formula	space group	case	functional	remark	result
Pnma Sb2Se3 (101)/I4/mmm PbF4 (001)	-	-	ML-r2SCAN+rVV10	this method failed a lab check	work of separation (WoS) 0.75 J m⁻²
In0.125Ga0.875N/Mg0.0625Cd0.25Zn0.6875O on GaN(0001)	-	-	ML-HSE06 with spin–orbit coupling	this method failed a lab check	VBO (In0.125Ga0.875N relative to Mg0.0625Cd0.25Zn0.6875O) 0.00 eV
amorphous tungsten-cobalt-silicon (61 at.% W, 9 at.% Co and 30 at.% Si)	-	-	ML-r2SCAN	a learned potential made the glass; the modulus is about 15% above a fully relaxed glass's	modulus of elasticity 227 GPa
GaSb–HgMgSe (Hg fraction 0.4375) heterointerface, strained to InP (001)	-	-	ML-HSE06 with spin–orbit coupling	this method failed a lab check	VBO (GaSb relative to Hg0.4375Mg0.5625Se) 1.64 eV
SrCrBi2O7	P21/c	(010) surface, from the bulk band edges	ML-r2SCAN+U	-	valence band maximum below the vacuum level 6.13 eV
AlAsSb (Sb fraction 0.375)–ZnSeTe (Te fraction 0.9375) heterointerface, strained to GaSb (110)	-	-	ML-HSE06 with spin–orbit coupling	this method failed a lab check	VBO (AlAs0.625Sb0.375 relative to ZnSe0.0625Te0.9375) 0.22 eV
MgZnSe2	I-42d	V on Mg's site	ML-r2SCAN+rVV10 with HSE06 band edges	further charges may be stable	(+1/0) CTL above the VBM 1.73 eV
NbV6Mo5	Immm	-	ML-r2SCAN	-	formation energy -0.08 eV/atom
In0.5Ga0.5As0.625Sb0.375/Al0.4375Ga0.5625As0.0625Sb0.9375 on GaAs(001)	-	-	ML-HSE06 with spin–orbit coupling	this method failed a lab check	VBO (In0.5Ga0.5As0.625Sb0.375 relative to Al0.4375Ga0.5625As0.0625Sb0.9375) -0.18 eV
melt-quenched amorphous Hf15.8W8.8B6.9O68.5	-	-	ML-r2SCAN with HSE06's shift	a learned potential made the glass; this method failed a lab check	predicted Tauc gap energy ET 4.27 eV
Cmcm SrSn (001)/Fm-3m CaS (100) interface	-	-	ML-r2SCAN+rVV10 with HSE06 band edges	this method failed a lab check	Schottky barrier to the conduction band 0.81 eV
BaSr3Zr5C9	I4/mmm	(1 0 0)-oriented surface	ML-PBEsol	-	work function Φ 2.74 eV
La3CBi	Cmmm	(1 5 1)-oriented surface	ML-RPBE	-	H adsorption energy (RPBE) -0.79 eV
Li2Y2TiGeO8	P2221	-	ML-r2SCAN	-	predicted energy gap 3.84 eV
V5Ir4Pd	P4/mmm	-	ML-r2SCAN	-	ħω_p 5.12 eV
interface between CuPd (110) and MgF2 (100)	-	-	ML-r2SCAN+rVV10 with HSE06 band edges	-	Schottky barrier to the conduction band 2.96 eV